# Approximate values from a learned model for real and hypothetical materials (not calculations)

tetragonal CdNd2Te3Se (P-42c)
functional: ML-r²SCAN+rVV10
hole mass: 0.6 m_e

trigonal GeFBr (P3m1)
functional: an ML model of a calculation of effective masses (r²SCAN on HSE06+D3's structure, without spin-orbit coupling)
mean hole mass: 1.4 mₑ

triclinic La4SbO4Cl (P1)
functional: ML-r2SCAN
hole mass: 1.0 m_e

orthorhombic C4H4IN3 (Cmce)
functional: ML-r2SCAN
hole mass: 4 m_e

triclinic WIn6MgO12 (P-1)
functional: ML-r²SCAN+U
hole mass: 10 m_e

monoclinic Sn2MgCaSrO7 (P2)
functional: ML-r2SCAN
hole mass: 3 m_e

Zr3MnI3Br4 (P1)
functional: ML-r²SCAN+U+rVV10
hole mass: 2.9 m_e

monoclinic Rh2RuMnPrBa2O10 (P21/m)
functional: ML-r²SCAN+U
hole mass: 4 m_e

rhombohedral MgPtB2O6 (R-3)
functional: ML-r²SCAN+U
hole mass: 2.5 m_e

monoclinic SnMg14GeTe8Se8 (P21)
functional: ML-HSE06 with spin-orbit coupling where it matters, averaged at 300 K, over all directions
mean hole mass in HSE06: 1.1 mₑ

tetragonal Co2Sr3O4Br2 (I4/mmm)
functional: ML-r²SCAN+U
hole mass: 1.0 m_e

TiGeO4 (Pnma)
functional: ML-r2SCAN
hole mass: 2.7 m_e